Values estimated by a neural network (not first-principles results).

film of MnZr on a-HfO$_{2}$, interfacial oxygen 7 nm⁻² / ML-r2SCAN (remark: a learned potential made the glass) / unrelaxed work of separation 3.34 J/m²
BiRuO(SbO$_{4}$) (#2), temperature: 300 K / ML-r2SCAN+U / isotopically pure lattice thermal conductivity 5.2 W/(m K)